Surrogate-model predictions

Compound	Method	Remark	Work of separation [J/m²]
RuS₂(100) (Pa3̄) covered by PtGe(001) (Pnma)	surrogate r2SCAN+rVV10	this method failed a lab check: work of separation	1.62
NiTiO₃(0001) (R3̄) covered by PdCu₃(100) (Pm3̄m)	surrogate r2SCAN+rVV10	this method failed a lab check: work of separation	1.59
Pnma SrNbO3(010) on I4/mmm SrGa4(112)	surrogate r2SCAN+rVV10	-	1.46
P63/mmc Tc(10-10) on R-3m KLaS2(10-14)	surrogate r2SCAN+rVV10	this method failed a lab check: work of separation	1.63